Rough figures, taken from calculations and perturbed at random

1. wurtzite aluminum nitride (P63mc), pair made of Zn on the Al site and Be on the Al site: approximate HSE06 pair binding energy (positive means attraction) for Fermi energy at the valence band edge 0.01 eV
2. sapphire (alumina), pair made of Si on the Al site and N on the O site: approximate HSE06 pair binding energy (positive means attraction) for N_O^0 + Si_Al^+ ⇌ (N_O–Si_Al)^+ 0.14 eV
3. monoclinic hafnium oxide (P21/c), pair made of a H interstitial defect and Mg on the Hf site: approximate HSE06 pair binding energy (positive means attraction) for neutral defects 4.47 eV
4. 4H-silicon carbide, pair made of P on the Si site and Cl on the C site: approximate HSE06 trap level E_t − E_v (+/0) 1.91 eV